Approximate values from a learned model (not calculations):

We ran ML-r2SCAN+rVV10 on the Sc5 Se4 Si1 (1 2 0) surface (I4/m) and found that its work function Φ is 3.15 eV.
We ran ML-r2SCAN+rVV10 on Ga1 Ni1 O1 Te4 (P21/m) (remark: without LO-TO splitting) and found that its highest optical phonon frequency at Γ is 549 cm^-1.